Surrogate-model predictions

| crystal | functional | work of separation per unit area [J/m²] |
|---|---|---|
| TlErS2 (0001) (R-3m) covered by RbF (100) (Fm-3m) | surrogate r²SCAN+rVV10 | 0.2 |
| Pm-3n Mo3Ge(110) on R-3c Ni3C(01-12) | surrogate r²SCAN+rVV10 | 5.2 |